Surrogate-model predictions

Ta3S2(010) grown on Pd(110) was studied in ML-estimated r2SCAN+rVV10, where its W_sep equals 1.8 J/m^2.

Within ML-estimated r2SCAN+rVV10, LaBi(100) grown on Mo3Al2C(110) is found to have a W_sep of 1.91 J/m^2.

P-3m1 Ta2C(01-11) on P63/mmc Be(10-11) was studied in ML-estimated r2SCAN+rVV10, where its W_sep equals 3.64 J/m^2.

Within ML-estimated r2SCAN+rVV10, Al(100) grown on ZnSiAs2(100) (remark: this method failed a lab check: work of separation) is found to have a W_sep of 1.02 J/m^2.

Within ML-estimated r2SCAN+rVV10, Fm-3m InTe(100) on Fm-3m LiH(100) (remark: this method failed a lab check: work of separation) is found to have a W_sep of 0.39 J/m^2.

PaN(111) grown on tetragonal GeO2(101) was studied in ML-estimated r2SCAN+rVV10 (remark: this method failed a lab check: work of separation), where its W_sep equals 7.09 J/m^2.

Nb3S4(10-10) grown on Mo3Ga(110) was studied in ML-estimated r2SCAN+rVV10, where its W_sep equals 2.66 J/m^2.

Within ML-estimated r2SCAN+rVV10, IrO2(101) grown on YbSi2(11-20) is found to have a W_sep of 3.06 J/m^2.